# Properties predicted by machine learning for possibly hypothetical materials

non-crystalline Ge₁₉Si₂₁Te₁₈Se₄₂ (at.%) / an ML model of a learned potential / density 3.9 g/cm³
non-crystalline Si₇As₁₈Sb₂₅Se₁₅S₃₅ (at.%) / an ML model of a learned potential / density 3.9 g/cm³
non-crystalline Si₀.₈₅Ta₀.₁₅O₁.₀₄N₀.₆₉ / an ML model of a learned potential / density 3.6 g/cm³
non-crystalline Si₀.₇Sr₀.₃O₁.₂₈N₀.₂₈ / an ML model of a learned potential / density 3.2 g/cm³
non-crystalline Mg₀.₄₉Ta₀.₄₁Ti₀.₁O₀.₉₃N₀.₅₂ / an ML model of a learned potential / density 5.8 g/cm³
amorphous Si69Sr31 oxynitride with 12% N / an ML model of a learned potential / density 3.1 g/cm³
non-crystalline Ga₁₂As₃₅Sb₂₈Se₂₅ (at.%) / an ML model of a learned potential / density 5.3 g/cm³
non-crystalline (SiO₂)₀.₇(Al₂O₃)₀.₂₅(SrO)₀.₀₅ / an ML model of a learned potential / density 2.5 g/cm³
amorphous As38Ge10Sb5Se47 / an ML model of a learned potential / density 4.4 g/cm³
non-crystalline Si₁₀As₁₅Sb₁₂Te₅₁S₁₂ (at.%) / an ML model of a learned potential / density 4.9 g/cm³
non-crystalline As₉Sb₁₅Se₇₆ (at.%) / an ML model of a learned potential / density 4.6 g/cm³
non-crystalline Ga₄Ge₃₀Se₆₆ (at.%) / an ML model of a learned potential / density 4.0 g/cm³
non-crystalline Ga₂₂As₈Sb₁₁Se₅₉ (at.%) / an ML model of a learned potential / density 4.8 g/cm³
non-crystalline Ge₅₀Si₆Sb₅Te₁₁Se₂₈ (at.%) / an ML model of a learned potential / density 4.7 g/cm³
non-crystalline Ga₆₉S₃₁ (at.%) / an ML model of a learned potential / density 4.2 g/cm³
non-crystalline Sb₁₄Te₇₈S₈ (at.%) / an ML model of a learned potential / density 5.8 g/cm³